| Formula | Symmetry | Case | Functional | Work function [eV] |
|---|---|---|---|---|
| GeRh | P4/nmm | (001)-oriented surface | ML-r²SCAN+rVV10 | 4.6 |
| Zr₂Ni₂P₃ | C2/m | (310)-oriented surface | ML-DFT (r2SCAN) | 4.2 |
| Sn₃Te | P4/mmm | (110)-oriented surface | ML-r²SCAN+rVV10 | 4.2 |
| Sr₂Rh₂Si | C2/c | (111̄)-oriented surface | ML-DFT (r2SCAN) | 2.6 |